Machine-learning estimates, not calculations

According to ML-HSE06, the Ca_Si-Li_i complex in low quartz (SiO2) (remark: shallow levels aren't counted) has a ε(+2/+1) above the valence band maximum of 0.35 eV.
According to estimated HSE06, the Mg_W-Be_i complex in bulk 2H-WSe2 (remark: shallow levels aren't counted) has a -1/-2 thermodynamic level (from VBM) of 1.4 eV.
At the ML-HSE06 level, the Re_Zr-S_O complex in monoclinic ZrO2 (P21/c) (remark: shallow levels aren't counted) shows a thermodynamic +2/+1 level above the valence band of 2.72 eV.
According to ML-estimated HSE06, the In_Mg-Cr_i complex in MgO (Fm-3m) (remark: shallow levels aren't counted) has an energy of the +4/+3 transition above the valence band top of 1.28 eV.
At the ML-predicted HSE06 level, substitutional Sn on the B site immediately neighbouring Al at a site normally held by B in bulk hexagonal BN (remark: shallow levels aren't counted) shows a +1/-1 thermodynamic level (from VBM) of 3.32 eV.
According to estimated HSE06, Br in place of one Ge atom paired with Pd substituting for Ge in zinc-blende SiGe (F-43m) (an ordered alloy) (remark: shallow levels aren't counted) has a transition level above valence band (+1/0) of 0.71 eV.
At the ML-HSE06 level, Li on Ga's site next to Te on N's site in hexagonal GaN (remark: shallow levels aren't counted) shows a transition level above valence band (+1/0) of 1.1 eV.
At the ML-HSE06 level, the W_Al-V_O pair in θ-Al2O3 (remark: shallow levels aren't counted) shows a ε(+3/+2) referenced to the valence band edge of 2.03 eV.